These calculated values have been blurred a little, so none is exact

We ran approximate HSE06 on beryllium in place of one silicon atom paired with magnesium at a silicon site in 4H-SiC and found that its 0/-1 level below the conduction band minimum is 2.67 eV.
When the C_O-Si_Ga complex in β-Ga2O3 [C2/m] is calculated with approximate HSE06, the binding energy for all-neutral constituents is 0.93 eV.
When the nearest-neighbour pair of the Si_Hf substitutional defect and a single In atom replacing Hf in monoclinic HfO2 is calculated with approximate HSE06 (remark: some electrons of In_Hf–Si_Hf(-2) may be the host's own), the transition level above valence band (-1/-2) is 4.72 eV.
We ran approximate HSE06 on S occupying one As site immediately neighbouring the V_As defect in zinc-blende GaAs [F-43m] (remark: the host may rearrange around S_As–v_As(0); S_As–v_As(-1) can rearrange into a lower defect; the host may rearrange around S_As–v_As(-1); S_As–v_As can rearrange into a lower defect) and found that its transition level above valence band (0/-1) is 1.74 eV.